Estimates from a network trained on simulations.

ML-r2SCAN gives Hf3Mg6Ni2Pd7 in Cmmm an abs((N_↑ − N_↓)/(N_↑ + N_↓)) at E_F of 2.3 %. ML-r2SCAN predicts that LiMnAl2 in P4/mmm has an abs((N_↑ − N_↓)/(N_↑ + N_↓)) at E_F of 0.9 %.